* In0.8125Al0.125Ga0.0625As–In0.4375Al0.5625As0.75Sb0.25 heterointerface, pseudomorphic on InAs(001): ML-HSE06 with spin–orbit coupling estimated Eg(second layer) 1.01 eV
* C13H21ClO4 (P-1): ML-r2SCAN electronic polarizability αe 27.2 Å³ per formula unit
* Sc6LaTe2S3 (C2/m): ML-r2SCAN transverse contraction ratio 0.265
* Hg0.4375Cd0.5625S–ZnSe0.0625Te0.9375 heterointerface, pseudomorphic on InP(001): ML-HSE06 with spin–orbit coupling estimated Eg(first layer) 1.24 eV
* ordered V3P0.5Sb0.5 (Pm-3, no. 200): ML-r2SCAN electrical resistivity times electron MFP 24.6 ×10⁻¹⁶ Ω m²
* AgNSbSc2 (P-4m2, no. 115): ML-r2SCAN interband part of Im ε(ω) at a photon energy of 1.25 eV 14.1
* C9Sb2Ta3Ti4 (Pnma, no. 62): ML-r2SCAN interband part of Im ε(ω) at a photon energy of 0.5 eV 45.4
* Al2BaZn2 (C2/c, no. 15): ML-r2SCAN total DOS at the Fermi energy calculated with SOC 0.361 per eV per atom